Machine-learning estimates, not calculations

- 4H-SiC, O_Si-Ti_Si pair: estimated HSE06 binding energy (positive if they attract) (O_Si(0) + Ti_Si(0) → O_Si–Ti_Si(0)) 0.69 eV